Surrogate-model predictions

[ML-predicted r2SCAN+rVV10] V(100) (Im-3m) deposited on CdSnAs2(100) (I-42d) (remark: this method failed a lab check: work of separation): work of separation W_sep = 2.7 J/m^2
[ML-predicted r2SCAN+rVV10] NiAs(10-10) (P63/mmc) deposited on RuGe(100) (P213) (remark: this method failed a lab check: work of separation): work of separation W_sep = 2.21 J/m^2